RbNpS3 (Pm-3m) by ML-r2SCAN+rVV10 -> plasma frequency ωp 1.92 eV